| Crystal | Space group | System | Theory | Remark | Result |
|---|---|---|---|---|---|
| ScFe on amorphous ZrO2 | - | - | ML-r2SCAN | a learned potential made the glass; this method failed a lab check | effective work function 3.57 eV |
| Au2Ir8Zn21Mg8 | Ima2, no. 46 | - | ML-r2SCAN | - | predicted energy band gap 0.00 eV |
| PrLiSe2 | R-3m, no. 166 | - | ML-r2SCAN+rVV10 | without LO-TO splitting | top zone-centre optical mode 241 cm^-1 |
| CuPu3SiS7 | P63, no. 173 | Cu vacancy (V(Cu)) | ML-DD-RSH-CAM | further charges may be stable | (+/0) CTL above the VBM 0.31 eV |
| glassy silicon tantalum oxynitride (Ta/(Si+Ta) = 0.15, N/(N+O) = 0.25) | - | - | ML-r2SCAN | a learned potential made the glass | E_form -2.35 eV/atom |
| Tm2TiO5 | Cmcm | - | ML-r2SCAN0 | - | ion-clamped dielectric constant 3.58 |
| KNbO3/Ba0.5Ca0.5HfO3 heterojunction on AgTaO3(001) | - | - | an ML model of a dielectric-dependent hybrid + spin-orbit coupling | this method failed a lab check | band offset CBM(Ba0.5Ca0.5HfO3) − CBM(KNbO3) 2.80 eV |
| SiCr2TeS3 | Cm, no. 8 | - | ML-r2SCAN+U | without LO-TO splitting | top zone-centre optical mode 474 cm^-1 |
| InSc2B2 | Cmmm, no. 65 | Sc diffusion via vacancies, path: the easiest | ML-r2SCAN on a learned potential's paths | - | activation energy for migration 2.33 eV |
| amorphous As16Ge16Te22Se46 | - | - | an ML model of a learned potential | - | specific mass 4.48 g/cc |
| Sn2Gd2O7 | Pnma, no. 62 | - | ML-HSE06, on the structure from r2SCAN | - | ion-clamped dielectric constant 4.03 |
| BaTi | P4/nmm, no. 129 | (001)-oriented surface | ML-r2SCAN | - | DFT-r2SCAN CO adsorption energy -1.60 eV |
| CoCuBaF6 | C2, no. 5 | - | ML-r2SCAN+U+rVV10 and HSE06 | - | ε(0) 7.4 |
| Na3B3O7H2 | Pnma, no. 62 | (012)-oriented surface | ML-r2SCAN | - | surface energy per unit area 0.52 J/m2 |
| Ag4SbMo4S4I3 | R3 | - | ML-HSE06 | - | ion-clamped dielectric constant 9.6 |
| GeO | Cmc21, no. 36 | temperature: 300 | ML-r2SCAN+D4 | - | isotope-pure κ_ph at T = 300 K, averaged over directions (BTE, r2SCAN) 12.9 W/m-K |
| Hf2MoRu | P4/mmm | - | ML-r2SCAN | - | plasma energy 6.12 eV |
| Ba3MgSb2O9 | P63/mmc | Li on Mg's site | ML-r2SCAN with HSE06 band edges | further charges may be stable | (0/−) CTL above the VBM 0.83 eV |
| melt-quenched amorphous Fe0.66Mg0.11Ga0.07B0.16 | - | - | ML-r2SCAN | a learned potential made the glass | gravimetric density 6.50 g/cc |
| AlGaN2(0001)–Sr5Si3 interface | - | - | ML-r2SCAN with HSE06 band edges | this method failed a lab check | n-type SBH 0.85 eV |
| SnSiS3 | P21/c | at 300 K | ML-r2SCAN+rVV10 | - | isotopically pure lattice thermal conductivity 1.04 W/m-K |
| MgAl2SnN4 | Pmn21 | N vacancy | ML-DD-RSH-CAM | further charges may be stable | (+/0) CTL above the VBM 3.86 eV |
| CuPd(110)/orthorhombic perovskite-type CaZrO3(001) interface | - | - | ML-r2SCAN+rVV10 with HSE06 band edges | - | n-type SBH 2.34 eV |
| CaBi2S4 | C2/m, no. 12 | - | ML-r2SCAN | - | ion-clamped dielectric constant 7.77 |
| HgMgRb2F6 | Fm-3m, no. 225 | - | ML-r2SCAN | - | conduction-band effective mass 0.64 m_e |
| Pt3In9Th4La2 | Cmmm, no. 65 | - | ML-r2SCAN | - | plasma energy 2.75 eV |
| O | P3121, no. 152 | Sb at a substitutional site (Sb(O)), optimal growth conditions for forming the defect | ML-r2SCAN+rVV10 with HSE06 band edges | further charges may be stable | formation energy (E_F = E_g/2) 4.50 eV |
| CaSn0.25Ti0.75O3/Sr0.5Pb0.5Hf0.25Ti0.75O3 on PbHf0.25Ti0.75O3(001) | - | - | an ML model of a dielectric-dependent hybrid + spin-orbit coupling | this method failed a lab check | band offset CBM(Sr0.5Pb0.5Hf0.25Ti0.75O3) − CBM(CaSn0.25Ti0.75O3) -0.24 eV |
| Zr2Zn3FeSn | I4/mmm | (107) surface | ML-r2SCAN | - | work function Φ 4.15 eV |
| Os4Dy5 | I-43m, no. 217 | (310)-oriented surface | ML-r2SCAN | - | surface energy per unit area 1.55 J/m2 |
| CuSe2O4P2F12 | Fdd2, no. 43 | - | ML-r2SCAN | - | effective mass of holes 23.1 m_e |
| CoCe6O12 | R-3, no. 148 | - | ML-r2SCAN | - | predicted energy band gap 0.00 eV |